Estimated by a model fitted to DFT

{"formula": "beta-gallium oxide", "case": "C interstitial adjacent to a C interstitial", "xc": "ML-estimated HSE06", "complex binding energy (energy cost of separating the pair) for neutral defects [eV]": 2.05}
{"formula": "α-alumina", "sg": "R-3c, No. 167", "case": "Te-on-O substitution adjacent to a Cu interstitial", "xc": "ML-HSE06", "complex binding energy (energy cost of separating the pair) for Te_O^• + Cu_i^•• → (Te_O–Cu_i)^••• [eV]": 0.02}